ML estimates for materials that may not exist.

Q: What does ML-r²SCAN with HSE06 band edges give for ScP on β-Ga2O3(100) (remark: this method failed a lab check)?
A: The electron injection barrier is 0.28 eV.

Task: estimate the ML-r²SCAN with HSE06 band edges result for a TiRe/β-Ga₂O₃(001) stack (remark: this method failed a lab check).
Answer: electron injection barrier -0.11 eV

Task: estimate the ML-r²SCAN with HSE06 band edges result for a ReSi/β-Ga₂O₃(001) stack (remark: this method failed a lab check).
Answer: electron injection barrier 0.28 eV

Task: estimate the ML-r²SCAN with HSE06 band edges result for IrO2 on Si(110), with segregated Er (remark: this method failed a lab check; 4f levels left out).
Answer: electron injection barrier 0.48 eV

Task: estimate the ML-r²SCAN with HSE06 band edges result for IrO2 on AlGaSb2(001) (remark: this method failed a lab check).
Answer: electron injection barrier 0.80 eV

Q: What does ML-r²SCAN with HSE06 band edges give for a Ti₂Ga/Ge(001) stack (remark: this method failed a lab check)?
A: The electron injection barrier is 0.49 eV.

Q: What does ML-r²SCAN with HSE06 band edges give for NiAs2 on Si(001), with segregated Al (remark: this method failed a lab check)?
A: The electron injection barrier is 0.58 eV.

Task: estimate the ML-r²SCAN with HSE06 band edges result for a Nb₃Pb/Ge(111) stack (remark: this method failed a lab check).
Answer: electron injection barrier 0.52 eV

Task: estimate the ML-r²SCAN with HSE06 band edges result for a ScGa/Ga₂AsP(001) stack (remark: this method failed a lab check).
Answer: electron injection barrier 0.82 eV

Q: What does ML-r²SCAN with HSE06 band edges give for a LaSi/AlN(0001̄) stack (remark: this method failed a lab check)?
A: The electron injection barrier is 2.71 eV.

Task: estimate the ML-r²SCAN with HSE06 band edges result for a CaAu₅/AlGaN₂(101̄0) stack (remark: this method failed a lab check).
Answer: electron injection barrier 1.90 eV

Q: What does ML-r²SCAN with HSE06 band edges give for a TiP/AlN(0001̄) stack (remark: this method failed a lab check)?
A: The electron injection barrier is 1.93 eV.